## C₅H₉Cl₄FeN₂(102) surface in P2₁, from the bulk band edges
ML-HSE06 results
ionization potential: 7.9 eV

## Sr₂GaNbO₆(102̄) surface in P2₁/c, from the bulk band edges
ML-r2SCAN+U results
ionization potential: 5.7 eV